Estimates, from a fitted model

compound | ML-estimated Debye temperature θ_D [K]
Hf6Er8Na2O25 | 429
NiBiTe | 211
BiLa2 | 181
BaFe2Sb2 | 245
AlPd5B | 318
SnIr2 | 248
ZrNb2Cr | 280
CaFe2O4-type Gd2BaO4 | 346
SnRu2Lu | 338
Gd2BC | 285
PtTaI | 145
CsNaO | 197
PdMnSc | 295
CoLaSb5O10 | 284
TlMn4Tb | 279
RuNi3C | 404
TiAl0.9Ga0.1Ni2 | 406
IrGaEu | 202
B2CoFe4N | 520
ZnNiY4 | 248
TaOS | 287
Sr0.801Eu0.089Rh4P12 | 487
BOPZn | 539
Li0.88Nb3O0.2N3.8 | 545